Machine-learning estimates, not calculations

a film of Pnma CoB(001) on Fm-3m ErSb(100) was studied in surrogate r²SCAN+rVV10, where its interface separation energy equals 2.35 J/m^2.
Within surrogate r²SCAN+rVV10, a film of P2$_{1}$3 RhSi(111) on Fm-3m BaF$_{2}$(111) (remark: this method failed a lab check: work of separation) is found to have an interface separation energy of 0.55 J/m^2.
a film of R-3m AgScO$_{2}$(0001) on R-3 MgPSe$_{3}$(0001) was studied in surrogate r²SCAN+rVV10, where its interface separation energy equals 0.85 J/m^2.
Within surrogate r²SCAN+rVV10, P6/mmm TaB2(10-11) on R-3m BaSiF6(11-20) (remark: this method failed a lab check: work of separation) is found to have an interface separation energy of 0.37 J/m^2.
Within surrogate r²SCAN+rVV10, I4/mmm MoSi2(110) on Fd-3m LaNi2(111) is found to have an interface separation energy of 2.75 J/m^2.
Fm-3m TaC(100) on P63/mmc Pr(0001) was studied in surrogate r²SCAN+rVV10, where its interface separation energy equals 2.39 J/m^2.
Within surrogate r²SCAN+rVV10, a film of Pm-3m ScRh$_{3}$(100) on Fm-3m BaO(100) (remark: this method failed a lab check: work of separation) is found to have an interface separation energy of 1.88 J/m^2.
Pm-3m CoAl(110) on Fm-3m Au(100) was studied in surrogate r²SCAN+rVV10, where its interface separation energy equals 3.08 J/m^2.
a film of Im-3m K(110) on I4/mmm Ba$_{2}$ZrO$_{4}$(001) was studied in surrogate r²SCAN+rVV10 (remark: this method failed a lab check: work of separation), where its interface separation energy equals 0.29 J/m^2.
P4/mcc TaTe4(100) on P-3m1 ZrTe2(0001) was studied in surrogate r²SCAN+rVV10, where its interface separation energy equals 0.26 J/m^2.
a film of C2/m Ni$_{3}$Sn$_{4}$(20-1) on I4/mcm BaTe$_{2}$(112) was studied in surrogate r²SCAN+rVV10 (remark: this method failed a lab check: work of separation), where its interface separation energy equals 1.01 J/m^2.
Within surrogate r²SCAN+rVV10, Sr(001) on NiSi(111) (MnP type) (remark: this method has passed no lab check, and failed one on pairs that react) is found to have a work of interfacial separation per unit area of 1.88 J/m^2.